At the ML-DFT (r2SCAN) level, Sr$_{10}$Zn$_{3}$In$_{2}$Ru$_{15}$ (space group P31m) shows a Debye temperature of 224 K.